* Ta9VO25 (I-4, no. 82), C-on-O substitution (C_O): ML-DFT-HSE06 (remark: further charges may be stable) (0/-) charge transition level above the VBM 2.91 eV